ML estimates for materials that may not exist (not calculations)

KTaO3/PbHfO3 on PrScO3(001); an ML model of a dielectric-dependent hybrid + SOC (remark: this method failed a lab check); hole barrier from the first layer into the second: -0.9 eV
Hf5Fe6Al (space group #71); ML-DFT-r2SCAN; estimated band gap: 0.0 eV
1T-TaS2–ZrNCl monolayer interface; ML-r2SCAN+rVV10 with HSE06 band edges (remark: this method failed a lab check); electron barrier: 0.7 eV
P4S9 (tetraphosphorus nonasulfide) (space group #29), S-site As (As_S); ML-r2SCAN+rVV10 with HSE06 band edges (remark: further charges may be stable); transition level above valence band (0/-1): 1.8 eV
LiSbS2 (space group #15); ML-DFT-r2SCAN; hole mass: 0.25 m_e
Ti4CoP6W2O30 (space group #102); ML-DFT-HSE06; electronic permittivity: 3.5
YbMoO4Cl (space group #2), (113)-oriented surface; ML-DFT-r2SCAN; ionization potential: 7.8 eV
Cu (100)–SnSe2 monolayer interface; ML-r2SCAN+rVV10 with HSE06 band edges (remark: this method failed a lab check); electron barrier: 0.1 eV
K2O (potassium monoxide) (space group #225); ML-r2SCAN and r2SCAN+rVV10; static dielectric constant: 8
LaAl3 (lanthanum trialuminide) (space group #221), (211)-oriented surface; ML-DFT-r2SCAN; work function: 3.4 eV
I41/a BaMoO4(001) on Cmcm BaZnOS(010); ML-r2SCAN+rVV10 with HSE06 band edges; valence offset (film less substrate): -2.2 eV
BaCa2P2 (space group #164), Ca self-interstitial (Ca_i); ML-DD-RSH-CAM (remark: further charges may be stable); transition level above valence band (+1/0): 2.5 eV
monolayer ZrNCl on Ti3C2Cl2; ML-r2SCAN+rVV10; unrelaxed work of separation: 0.2 J/m²
MoIr on a 3C-SiC (110) substrate; ML-DFT-r2SCAN; interface energy: 2.2 J/m²
amorphous Si0.52Y0.41La0.07O1.215N0.363; ML-DFT-r2SCAN (remark: a learned potential made the glass); formation energy: -2.9 eV/atom
Pd on a GaN (10-10) substrate; ML-r2SCAN with HSE06 band edges (remark: this method failed a lab check); electron barrier: 1.6 eV
BaLa3SbMn3 (space group #123); ML-r2SCAN+rVV10; formation energy: -0.3 eV per atom
CaMg2Rh (space group #63), (010)-oriented surface; ML-DFT-r2SCAN; surface energy: 0.7 J/m²
InTaO4 (010)/Fe (110) interface; ML-r2SCAN+rVV10 with HSE06 band edges; electron barrier: 1.4 eV
Li2SrGeTe4 (space group #121); ML-DFT-r2SCAN; mean lattice thermal conductivity with one isotope of each element at 300 K by the Boltzmann equation in r2SCAN: 1.3 W/(m K)
amorphous Al55Ta35Hf10 oxide; ML-r2SCAN with HSE06's shift (remark: a learned potential made the glass; this method failed a lab check); estimated Tauc gap: 5.0 eV
SrxCa1−xHfO3 (x = 0.5)/LaAlxSc1−xO3 (x = 0.5) interface (substrate: PbHfO3(001)); an ML model of a dielectric-dependent hybrid + SOC (remark: this method failed a lab check); electron barrier from the first layer into the second: 0.2 eV
InxGa1−xP (x = 0.625)/Al0.5Ga0.5As0.9375P0.0625 interface (substrate: GaAs(110)); ML-HSE06 + SOC (remark: this method failed a lab check); hole barrier from the first layer into the second: -0.1 eV
P-3m1 SrMg2N2(10-11) on P63/mmc WS2(0001), fit 2; ML-r2SCAN+rVV10 with HSE06 band edges; valence offset (film less substrate): 0.7 eV